* Ca2Al2O7 [C2/m, monoclinic], (001) facet, from the bulk band edges: ML-HSE ionization energy 7.5 eV